Machine-learning estimates, not calculations

{"compound": "monoclinic HfO2", "system": "(P_O–Mg_Hf) defect complex", "method": "ML-predicted DFT-HSE06", "binding energy (positive if they attract) (Mg_Hf(-2) + P_O(+5) → Mg_Hf–P_O(+3)) [eV]": 4.28}
{"compound": "α-quartz GeO2", "space_group": "P3_121, trigonal", "system": "B_i migration, singly negative", "method": "ML-predicted DFT-r2SCAN", "migration barrier [eV]": 2.18}
{"compound": "4H-SiC", "space_group": "P6_3mc, hexagonal", "system": "(Co_i–Co_i) defect complex", "method": "surrogate DFT-HSE06", "remark": "shallow levels aren't counted", "transition level above valence band (+1/0) [eV]": 2.18}
{"compound": "monoclinic ZrO2", "space_group": "P21/c", "system": "Ta on Zr's site next to interstitial Na", "method": "ML-predicted DFT-HSE06", "binding energy (positive if they attract) (Ta_Zr(0) + Na_i(-1) → Ta_Zr–Na_i(-1)) [eV]": 0.32}
{"compound": "alpha-Al2O3", "space_group": "R-3c", "system": "As on O's site next to In on Al's site", "method": "estimated DFT-HSE06", "binding energy (positive if they attract) (Fermi level at mid-gap) [eV]": 0.36}
{"compound": "rock-salt MgO", "space_group": "Fm-3m, cubic", "system": "Ag_i migration, net charge 0", "method": "ML-predicted DFT-r2SCAN", "migration barrier [eV]": 0.29}
{"compound": "2H-AlN", "system": "(C_i–v_N) defect complex", "method": "surrogate DFT-HSE06", "remark": "shallow levels aren't counted", "transition level above valence band (0/-1) [eV]": 3.31}
{"compound": "alpha-GaN", "system": "vanadium at an interstitial site complexed with Hf substituting for Ga", "method": "ML-estimated DFT-HSE06", "binding energy (positive if they attract) (Hf_Ga(+1) + vanadium_i(+3) → Hf_Ga–vanadium_i(+4)) [eV]": -1.31}
{"compound": "HfSiO4", "space_group": "I41/amd", "system": "Te migration by the interstitial mechanism, zircon-type, charge +2", "method": "ML-estimated DFT-r2SCAN", "migration barrier [eV]": 1.05}
{"compound": "C", "space_group": "Fd-3m, cubic", "system": "(Ni_i–Si_C) defect complex", "method": "ML-estimated DFT-HSE06", "remark": "shallow levels aren't counted", "transition level above valence band (0/-1) [eV]": 4.36}
{"compound": "diamond cubic Si", "space_group": "Fd-3m, cubic", "system": "(Na_i–La_Si) defect complex", "method": "ML-predicted DFT-HSE06", "binding energy (positive if they attract) (Fermi level at the conduction band's bottom) [eV]": 0.74}
{"compound": "HfZrO4", "space_group": "Pc, monoclinic", "system": "(Co_i–Fe_Hf) defect complex, an ordered alloy", "method": "estimated DFT-HSE06", "binding energy (positive if they attract) (Fe_Hf(-2) + Co_i(+1) → Fe_Hf–Co_i(-1)) [eV]": 0.98}
{"compound": "ZB GaAs", "system": "(Mn_i–Se_As) defect complex", "method": "ML-predicted DFT-HSE06", "remark": "shallow levels aren't counted", "transition level above valence band (+1/0) [eV]": 1.25}